Subject: Al4Sn3 (R3m) ML-estimated lattice parameter
Hi, the value is 6.88 Å.

Subject: Y0.9Ce0.1Pt2 (Fd-3m, #227) ML-estimated lattice parameter
Hi, the value is 8.42 Å.